Surrogate-model predictions

alpha-Al2O3 (R-3c), N substituting for O beside Li at an Al site
functional: ML-predicted HSE06
binding energy evaluated at mid-gap: -1.01 eV

HfO2 (P21/c), interstitial Te diffusion, monoclinic, charge 0
functional: ML-r2SCAN
kinetic barrier to long-range diffusion: 2.09 eV

zinc-blende ZnTe, complex of P on the Zn site and a N interstitial
functional: ML-HSE06
remark: shallow levels aren't counted
location of ε(0/-2) above the valence band edge: 1.7 eV

baddeleyite (ZrO2), first-neighbour pair formed by Y at a site normally held by Zr and one In atom in place of a host Zr atom
functional: surrogate HSE06
binding energy (positive if they attract) (Fermi level at the conduction band's bottom): -0.12 eV

α-SnO (P4/nmm), phosphorus on the tin site beside indium in place of one tin atom
functional: surrogate HSE06
fixed-charge binding energy for In_Sn(-1) + P_Sn(+1) → In_Sn–P_Sn(0): 0.34 eV

wurtzite GaN, interstitial Be next to interstitial Li
functional: ML-HSE06
association energy for Be_i(+2) + Li_i(+1) → Be_i–Li_i(+3): -0.76 eV

rock-salt MgO, Mn_Mg-V_Mg pair carrying total charge -2
functional: ML-estimated HSE06
diffusion barrier: 2.05 eV

α-BeO, Ag on Be's site next to interstitial Fe
functional: ML-estimated HSE06
binding energy (positive if they attract) (between neutral defects): 4.53 eV

bixbyite In2O3 (Ia-3), Mg substituting for In paired with S on the O site
functional: ML-predicted HSE06
binding energy of the neutral pair: 1.2 eV

4H-SiC, I replacing a Si atom paired with a Sc_Si substitution
functional: ML-predicted HSE06
binding energy (Fermi level at mid-gap): 0.73 eV

CdTe, S on Te moving with a neighbouring V_Te, q = +2, zinc-blende
functional: ML-predicted r2SCAN
migration barrier: 1.16 eV

diamond cubic Si (Fd-3m), N_Si-Fe_i pair
functional: ML-estimated HSE06
complex binding energy, N_Si(0) + Fe_i(0) → N_Si–Fe_i(0): 1.31 eV

Ir, O_Ir + V_Ir complex, fcc
functional: ML-r2SCAN
activation energy for migration: 1.7 eV

LiTaO3 (R3c), Pt_i, q = 0, rhombohedral
functional: estimated r2SCAN
rate-limiting migration barrier: 1.24 eV

HfZrO4 (Pc), nearest-neighbor pair of N in place of one O atom and substitutional I on the O sublattice, an ordered alloy
functional: ML-estimated HSE06
remark: shallow levels aren't counted
transition level above valence band (+2/0): 2.1 eV

α-quartz SiO2, S in place of one O atom beside Ag on the Si site
functional: surrogate HSE06
remark: shallow levels aren't counted
+1/-1 ionization level above the VBM: 2.41 eV

2H-WS2 (P63/mmc), nearest-neighbor pair of a H interstitial and a Ga_W substitution
functional: ML-predicted HSE06
stabilization energy of the pair in Ga_W(-2) + H_i(0) → Ga_W–H_i(-2): 1.62 eV

SnO2, interstitial W, q = +2, rutile
functional: estimated r2SCAN
diffusion barrier: 1.37 eV

tetragonal SrTiO3 (I4/mcm), Ga on Sr's site next to La on Sr's site
functional: ML-HSE06
binding energy (positive if they attract) (Fermi level at the conduction band's bottom): -0.06 eV

germanium, Zn on Ge's site next to interstitial K
functional: ML-HSE06
energy lowering upon pairing, Zn_Ge(-2) + K_i(+1) → Zn_Ge–K_i(-1): 0.71 eV

wurtzite AlN, C_i defect in the first coordination shell of Ca on the Al sublattice
functional: ML-estimated HSE06
remark: shallow levels aren't counted
location of ε(-2/-3) above the valence band edge: 4.47 eV

HfSiO4 (I41/amd), nearest-neighbor pair of a phosphorus atom occupying an oxygen site and magnesium replacing a silicon atom
functional: ML-estimated HSE06
remark: shallow levels aren't counted
transition level above valence band (+5/+4): 1.42 eV

Si3N4 (P63/m), +3 state of interstitial B, β-phase
functional: surrogate r2SCAN
hopping barrier for long-range diffusion: 0.63 eV

cuprite Cu2O, B_Cu-N_O pair
functional: estimated HSE06
reaction energy gain for B_Cu(+1) + N_O(-1) → B_Cu–N_O(0): 1.22 eV

CaF2 (Fm-3m), interstitial Cr diffusion, fluorite-type, charge +2
functional: surrogate HSE06
migration barrier: 1.78 eV

zinc-blende SiGe (F-43m), nearest-neighbour configuration of B at a site normally held by Ge and the Li_i defect, an ordered alloy
functional: ML-predicted HSE06
complex binding energy, B_Ge(-1) + Li_i(+1) → B_Ge–Li_i(0): 0.3 eV

beta-Ga2O3, O_i interstitial beside a K interstitial
functional: ML-HSE06
complex binding energy, K_i(+1) + O_i(-2) → K_i–O_i(-1): 1.57 eV

InGaAs2, interstitial Ni in the +2 charge state, ordered zinc-blende
functional: ML-predicted r2SCAN
kinetic barrier to long-range diffusion: 0.6 eV

La2O3 (P-3m1), migration of interstitial Au, hexagonal, charge +3
functional: ML-HSE06
migration barrier: 1.48 eV

LaAlO3 (R-3c), interstitial As diffusion, rhombohedral, charge -1
functional: ML-predicted HSE06
migration barrier: 0.99 eV

zinc-blende GaAs, Be on Ga's site next to interstitial Mn
functional: surrogate HSE06
binding energy (positive if they attract) (between neutral defects): 1.43 eV

bixbyite Y2O3, Se_O-Si_Y complex
functional: ML-estimated HSE06
remark: shallow levels aren't counted
E(-1/-2) − E_VBM: 5.42 eV